ML-r2SCAN+rVV10 predicts that glassy In29Se60Y11 (remark: a learned potential made the glass) has a ρ of 5.42 g/cm³.

ML-r²SCAN gives Ir1 K3 O6 Rb2 [C2/m] a high-frequency dielectric constant ε∞ of 5.05.

ML-r2SCAN with HSE06 band edges predicts that Si (100) covered by ZrIr2 (remark: this method failed a lab check) has a Schottky barrier to the conduction band of 0.47 eV.

ML-r2SCAN and r2SCAN+rVV10 gives Ba2Ca2BiSbO [I4mm] an ε(0) of 19.9.

ML-r²SCAN gives melt-quenched amorphous B28Fe63Hf9 (remark: a learned potential made the glass) a ρ of 8.38 g/cm³.

ML-r2SCAN+rVV10 with HSE06 band edges predicts that Cr (110) bonded to BeO (10−10) (wurtzite structure) has a Schottky barrier to the conduction band of 4.99 eV.

ML-r²SCAN predicts that a ZrAu gate electrode on a-ZrO2 (remark: a learned potential made the glass; this method failed a lab check) has an effective workfunction Φ_eff of 3.74 eV.

ML-r²SCAN predicts that the Cu–Ni exchange defect in Cu4 Ni4 Zr3 [Immm] (charge: 0) has an antisite pair formation energy (nearby sites) of 0.01 eV.

ML-r²SCAN gives Y4 Zn1 [C2/m] a bulk modulus K of 44.5 GPa.

ML-r²SCAN predicts that Fe1 Sr1 Y2 Zr1 [Immm] has a predicted VBM–CBM gap of 0.00 eV.

ML-r2SCAN+rVV10 predicts that glassy Ti0.66Zr0.34O2 (remark: a learned potential made the glass) has a ρ of 4.52 g/cm³.

ML-r2SCAN+rVV10 and PBEsol+U gives B6MnSe10 [R-3m] an ε(0) of 8.9.